Estimates for ideal, clean interfaces

compound; theory; remark; W_sep [J/m2]
cubic Ti₂C(100) on tetragonal CdZnTe₂(001) [zincblende (100)]; ML-estimated r2SCAN+rVV10; this method failed a lab check: work of separation; 1.67